We study LiZnGaF₆ [P4₂/mnm], whose ML-estimated lattice parameter c is 6.1 ångströms.
We study Ag₃NbS₃.₅Te₀.₅ (P4̄3m), whose ML-estimated heat conductivity is 0.0056 W/(cm K).
We study SmCr₂P₂, whose ML-estimated Young's modulus E is 156 gigapascals.
We study Mo₄.₇₅Ta₀.₂₅GeB₂ (I4/mcm), whose ML-estimated Debye θ is 510 K.